## hexagonal GaN(112̄0)/tetragonal Ba₃SiO₅(001) interface
ML-r2SCAN+rVV10 with HSE06 band edges results
electron barrier from Ba₃SiO₅ into GaN: -2.06 eV

## Fd-3m C(110) on Fm-3m AgCl(100)
ML-r2SCAN+rVV10 with HSE06 band edges results
electron barrier from AgCl into C: 2.35 eV

## cubic Rb₂SnCl₆(110)/cubic Lu₂O₃(100) interface
ML-r2SCAN+rVV10 with HSE06 band edges results
electron barrier from Lu₂O₃ into Rb₂SnCl₆: -3.24 eV

## cubic PbSe(110)/hexagonal MoTe₂(0001) interface
ML-r2SCAN+rVV10 with HSE06 band edges results
electron barrier from MoTe₂ into PbSe: -0.40 eV

## HfO₂(010) (Pbca)/tetragonal SnO₂(110) interface, fit 4
ML-r2SCAN+rVV10 with HSE06 band edges results
electron barrier from SnO₂ into HfO₂: 2.98 eV

## cubic CaO(100)/orthorhombic SiS₂(010) interface
ML-r2SCAN+rVV10 with HSE06 band edges results
electron barrier from SiS₂ into CaO: 3.28 eV

## P-4m2 InGaAs2(100) [zincblende (110)] on Fm-3m CaO(100), fit 2
ML-r2SCAN+rVV10 with HSE06 band edges results
electron barrier from CaO into InGaAs₂: -2.86 eV

## tetragonal ScVO₄(100)/rhombohedral InSe(0001) interface
ML-r2SCAN+rVV10 with HSE06 band edges results
electron barrier from InSe into ScVO₄: -0.04 eV

## cubic GeTe(100)/trigonal La₂O₃(0001) interface, fit 2
ML-r2SCAN+rVV10 with HSE06 band edges results
electron barrier from La₂O₃ into GeTe: -2.16 eV

## Fm-3m NaBr(110) on P21/c Pb2O3(100)
ML-r2SCAN+rVV10 with HSE06 band edges results
electron barrier from Pb₂O₃ into NaBr: 2.82 eV

## C2/c Ta2O5(110) on R-3m TlBiTe2(0001)
ML-r2SCAN+rVV10 with HSE06 band edges results
electron barrier from TlBiTe₂ into Ta₂O₅: 1.74 eV

## monoclinic HfO₂(111̄)/trigonal MgBr₂(0001) interface
ML-r2SCAN+rVV10 with HSE06 band edges results
electron barrier from MgBr₂ into HfO₂: 0.36 eV

## tetragonal AgIn₅Se₈(001)/orthorhombic AlGaN₂(100) [wurtzite (11-20)] interface
ML-r2SCAN+rVV10 with HSE06 band edges results
electron barrier from AlGaN₂ into AgIn₅Se₈: -2.84 eV

## tetragonal CaWO₄(001)/orthorhombic Sr₂Si(001) interface
ML-r2SCAN+rVV10 with HSE06 band edges results
electron barrier from Sr₂Si into CaWO₄: -0.12 eV

## cubic AlSb(100)/tetragonal CuBSe₂(110) interface
ML-r2SCAN+rVV10 with HSE06 band edges results
electron barrier from CuBSe₂ into AlSb: -0.35 eV

## orthorhombic SrZrO₃(001)/monoclinic HfS₃(001) interface
ML-r2SCAN+rVV10 with HSE06 band edges results
electron barrier from HfS₃ into SrZrO₃: 3.24 eV